# Output of a DFT surrogate (not simulated directly)

monoclinic Rb2Mo(O2)4 (P2_1/c, No. 14) by ML-DFT (r2SCAN) => static permittivity 7.1
MgFe4O8 (Fddd) by ML-r2SCAN+U and HSE06 => static permittivity 16.0
cubic Be4WO7 (F-43m, No. 216) by ML-DFT (r2SCAN) => static permittivity 11.6
orthorhombic Sr2BaZrS5 (Cmc2_1, No. 36) by ML-DFT (r2SCAN) => static permittivity 26.7
Bi2Y2Te3Se3 (Immm) by ML-r2SCAN and r2SCAN+rVV10 => static permittivity 42.3
tetragonal MgTa2O6 (P4_2/mnm, No. 136) by ML-hybrid DFT (HSE06) => static permittivity 32.7
RaMgNd4O8 (Pmc21) by ML-PBE0 => static permittivity 24.0
orthorhombic Na2HfS3 (Fddd, No. 70) by ML-DFT (r2SCAN) => static permittivity 15.1